Machine-learning estimates for materials that may not exist (not calculations):

| Formula | Space group | Case | Functional | Barrier height for migration [eV] |
|---|---|---|---|---|
| LaNb₃ | Cmcm | La diffusion via vacancies, path: the easiest | ML-r2SCAN+rVV10 on a learned potential's paths | 0.54 |
| Na2MgGeO4 | I-4 | Na migration by the vacancy mechanism, charge: 3, path: the easiest | ML-r2SCAN on a learned potential's paths | 0.54 |
| Gd2Si2O7 | C2/m | Gd migration by the vacancy mechanism, charge: 3, path: the easiest | ML-r2SCAN on a learned potential's paths | 1.78 |
| YScSe₃ | R3c | Se diffusion via vacancies, ion charge: -2, path: the easiest | ML-r2SCAN on a learned potential's paths | 1.07 |
| CsLiMo3O10 | Pnma | Li migration by the vacancy mechanism, charge: 1, path: the easiest | ML-HSE06 on a learned potential's paths | 1.16 |
| TiSbCO₅ | C2/m | C diffusion via vacancies, ion charge: 2, path: the easiest | ML-r2SCAN+U on a learned potential's paths | 1.91 |
| Tb₅O₄(SeO₃)₂Cl₃ | C2/m | interstitial Cl diffusion, ion charge: -1, path: the easiest | ML-HSE06 on a learned potential's paths | 0.68 |
| Ca7PbTi8O24 | I4mm | Ca migration by the vacancy mechanism, charge: 2, path: the easiest | ML-HSE06 on a learned potential's paths | 2.68 |
| Fe2O3 | Ia-3 | Fe migration by the vacancy mechanism, charge: 3, path: the easiest | ML-r2SCAN on a learned potential's paths | 1.41 |
| Fe₁₅ScO₂₄ | R3̄ | interstitial Fe diffusion, ion charge: 1, path: the easiest | ML-r2SCAN+U on a learned potential's paths | 1.47 |
| Sc₃MgGa | Cmcm | Sc diffusion via vacancies, path: the easiest | ML-r2SCAN on a learned potential's paths | 0.73 |
| Cr | Im-3m | Cr migration by the interstitial mechanism, path: the easiest | ML-r2SCAN on a learned potential's paths | 0.33 |